| formula | space group | functional | formation energy per atom [eV atom⁻¹] |
|---|---|---|---|
| MgTiO₂ | R3̄m, No. 166 | ML-r²SCAN | -2.77 |
| VOCl | Pnma, No. 62 | ML-r²SCAN+rVV10 | -2.20 |